ML-r2SCAN+rVV10 gives monoclinic Sc(OH)₂Cl (No. 11) an isochoric specific heat at 298 K of 0.84 J/(g K). ML-r2SCAN+rVV10 predicts that triclinic Rb₃Mn₂Tl₃Ag₃O₉ (No. 2) has an isochoric specific heat at 298 K of 0.30 J/(g K). ML-r2SCAN+U gives rhombohedral cobalt aluminum fluoride (CoAlF₆) (No. 148) an isochoric specific heat at 298 K of 0.78 J/(g K). ML-r2SCAN gives monoclinic scandium gallium oxide (Sc₇GaO₁₂) (No. 15) an isochoric specific heat at 298 K of 0.66 J/(g K). ML-r2SCAN+rVV10 predicts that CuSbSeCl (P21/c) has an isochoric specific heat at 298 K of 0.32 J/(g K). ML-r2SCAN predicts that orthorhombic barium gold scandium selenide (BaAuScSe₃) (No. 63) has an isochoric specific heat at 298 K of 0.23 J/(g K). ML-r2SCAN gives rhombohedral zirconium aluminum carbide (Zr₃Al₄C₆) (No. 166) an isochoric specific heat at 298 K of 0.50 J/(g K). ML-r2SCAN+rVV10 predicts that PdBr2 (P21/c) has an isochoric specific heat at 298 K of 0.27 J/(g K). ML-r2SCAN gives SrCaBiF2 (I4mm) an isochoric specific heat at 298 K of 0.31 J/(g K). ML-r2SCAN gives tetragonal Zn₃AlO₄F (No. 140) an isochoric specific heat at 298 K of 0.57 J/(g K). ML-r2SCAN predicts that hexagonal Ba₃RuTiWO₉ (No. 186) has an isochoric specific heat at 298 K of 0.34 J/(g K). ML-r2SCAN+rVV10 predicts that AgSc3P2Te2 (P-4m2) has an isochoric specific heat at 298 K of 0.33 J/(g K).